Surrogate-model predictions

1. m-HfO2, defect pair of lithium on the hafnium site and silicon on the hafnium site: ML-predicted DFT-HSE06 E_bind ((Li_Hf–Si_Hf)^{4-} from Li_Hf^{3-} + Si_Hf^{-}, positive = bound) 0.31 eV